Estimates, from a fitted model

For each compound: ML-estimated lattice thermal conductivity [W/(m K)]; ML-estimated coefficient of thermal conductivity [W/(m K)]
HfSeS is 5.4 6.0
GeP2Ru is 13.0 12.6
TaPtC0.01Si0.99 is 5.5 7.1
TlAg3Te2 is 0.212 0.237
LuFe0.15SbPt0.85 is 2.62 1.93
GdZn0.96Ga0.04 is 3.14 12.6
ZrFeSb is 7.3 9.2
BaBe2Bi2 is 4.41 3.86
YbBe2Sb2 is 6.5 5.1
Ca2ZnAs2 (Cm) is 1.90 2.08
GeSb2S is 1.67 1.97
ReSeO is 20.8 11.8
RuGa2Se is 2.83 4.10
Sr0.94Fe3.98Co0.02Sb12.08 is 1.74 1.83
Sn0.2Ge0.81Te is 1.28 1.12
As0.08P0.92 is 10.2 8.6